ML-r²SCAN+rVV10 with HSE06 band edges predicts that cubic YN(100)/rhombohedral Bi₂Te₃(0001) has a conduction offset (film less substrate) of 1.47 eV.
ML-r²SCAN+rVV10 with HSE06 band edges gives tetragonal Sr₂TiO₄(001)/half-Heusler NbFeSb(100), coincidence cell 2 a conduction offset (film less substrate) of -0.09 eV.
ML-r²SCAN+rVV10 with HSE06 band edges gives rock-salt NiO(100)/sodalite-type Ca₄Al₆O₁₃(100) a conduction offset (film less substrate) of 0.60 eV.
ML-r²SCAN+rVV10 with HSE06 band edges gives rock-salt KF(100)/hexagonal LaSeF(10-10) a conduction offset (film less substrate) of 2.14 eV.
ML-r²SCAN+rVV10 with HSE06 band edges predicts that TiO₂(101) [I4₁/amd]/orthorhombic K₂Se₃(100) has a conduction offset (film less substrate) of -0.51 eV.
ML-r²SCAN+rVV10 with HSE06 band edges gives trigonal Ge₂Sb₂Te₅(0001)/orthorhombic BaCO₃(101) a conduction offset (film less substrate) of -3.98 eV.
ML-r²SCAN+rVV10 with HSE06 band edges predicts that F-43m AlSb(110) on P63/mmc BN(0001), fit 2 has a conduction offset (film less substrate) of -2.16 eV.
ML-r²SCAN+rVV10 with HSE06 band edges predicts that trigonal HfS₂(0001)/rhombohedral KPrS₂(0001) (remark: 4f levels left out) has a conduction offset (film less substrate) of -2.57 eV.